# Predictions of a model fitted to DFT (not first-principles results)

Calculations on amorphous Ga9Ge4Se87 with ML-r2SCAN+D3 (remark: a learned potential made the glass) yield a form. energy of -0.08 eV/atom.
With ML-r2SCAN+rVV10 with HSE06 band edges, we obtain for niobium-germanium(111)/SrZrN2(10-14) (remark: this method failed a lab check) an n-SBH of -0.26 eV.
Calculations on the (001) surface of Cu5Be4Zn (P4/mmm) with an ML model of the study of adsorption in HSE06 (starting from r2SCAN's structures) yield a ΔE_S* (HSE06) of -1.69 eV.
With ML-r2SCAN with HSE06 band edges, we obtain for the Ti5Sn3/aluminum nitride (0001) contact (remark: this method failed a lab check) an n-SBH of 2.16 eV.
Calculations on Ba3SbN (#221) with ML-r2SCAN+rVV10 yield a rigidity modulus of 29.1 GPa.
Calculations on the interface of In0.75Ga0.25As0.8125Sb0.1875 with In0.3125Al0.4375Ga0.25As, pseudomorphic on InP0.8125Sb0.1875(001) with ML-HSE06 + SOC (remark: this method failed a lab check) yield a conduction-band edge of In0.3125Al0.4375Ga0.25As above that of In0.75Ga0.25As0.8125Sb0.1875 of 0.52 eV.
Calculations on Ca23CrZr4O32 (#10) (temperature: 300) with ML-r2SCAN yield a r2SCAN-BTE orientationally averaged lattice thermal conductivity at 300 K in the isotopically pure limit of 5.7 W/m-K.
Calculations on Hf21Th7Sc4Os32 (#221) with ML-r2SCAN yield a compression modulus of 212 GPa.
With ML-r2SCAN, we obtain for the (1-12) face of SrMoW2O10 (#2) (from the bulk band edges) an E_vac − E_VBM of 8.11 eV.
With ML-r2SCAN, we obtain for Mn16Nb7Cr2CoIr2 (#160) a bare plasma frequency ω_pl of 1.43 eV.
Calculations on the (101) surface of Cs2Y4Au4Se9 (C2/m) (from the bulk band edges) with ML-r2SCAN yield an E_vac − E_VBM of 4.68 eV.
Calculations on a P dopant on a C site in Si31C33 (#156) (in the growth limit that most favours this defect) with ML-r2SCAN with HSE06 band edges (remark: further charges may be stable) yield an E_form (E_F at midgap) of 1.44 eV.
With ML-r2SCAN, we obtain for LuSi on BP(110) an interface energy per unit area of 0.79 J m-2.
With ML-r2SCAN, we obtain for FeZnGa (P-3m1) a compression modulus of 106 GPa.
With ML-r2SCAN and HSE06, we obtain for MgCe2Se4 (#227) an ε(0) of 11.6.
Calculations on Ti4GaCo2C (C2/c) with ML-r2SCAN yield a bare plasma frequency ω_pl of 1.75 eV.
With ML-r2SCAN with HSE06's shift, we obtain for glassy Zr0.37Y0.32Hf0.31O1.84 (remark: a learned potential made the glass; this method failed a lab check) a predicted Tauc gap energy E_T of 5.28 eV.
Calculations on Ni2BiCr3Se8 (R-3m) with ML-r2SCAN (remark: without LO-TO splitting) yield a highest phonon wavenumber at q = 0 (without LO–TO splitting) of 273 cm⁻¹.
Calculations on La2ZnF8 (#12) with ML-r2SCAN yield an ε(0) of 10.9.
With ML-r2SCAN, we obtain for glassy Ge0.81Nb0.12Te0.07O2.06 (remark: a learned potential made the glass) a static dielectric constant of 7.34.
Calculations on the (001) face of ordered Hg0.25Cd0.75S (#115) (from the bulk band edges) with ML-HSE06 yield an E_vac − E_VBM of 6.28 eV.
Calculations on the Be impurity in Al at T = 850 K with ML-r2SCAN yield a segregation free energy at grain boundaries (ΔF_seg) of -0.37 eV.
With ML-HSE06, we obtain for LiLaNdSbO6 (P-1) an electronic dielectric constant of 3.80.
With ML-r2SCAN, we obtain for ReGa14Ir (Amm2) a bare plasma frequency ω_pl of 3.59 eV.
Calculations on Gd2SbO2 (#139) with ML-r2SCAN yield a bare plasma frequency ω_pl of 4.41 eV.
Calculations on CuMoO3 (#166) with ML-r2SCAN+U yield a predicted VBM–CBM gap of 0.55 eV.
Calculations on ScV6Sn4 (#166) with ML-r2SCAN yield a bare plasma frequency ω_pl of 2.00 eV.
Calculations on the interface between tungsten(110) and hafnium disilicide (101) with ML-r2SCAN+rVV10 (remark: this method failed a lab check) yield a work of interfacial separation per unit area of 4.21 J m-2.
Calculations on Al migration by the vacancy mechanism in Mn4Al11 (P-1) (path: the easiest) with ML-r2SCAN on a learned potential's paths yield a migration energy barrier of 0.57 eV.
With ML-PBEsol, we obtain for strontium orthostannate (#138) a rigidity modulus of 54 GPa.
Calculations on the AuCu3/silicon(110) contact with ML-r2SCAN yield an interface energy per unit area of 0.75 J m-2.
Calculations on PaMoSi2C5 (#160) with ML-r2SCAN yield a predicted VBM–CBM gap of 0.00 eV.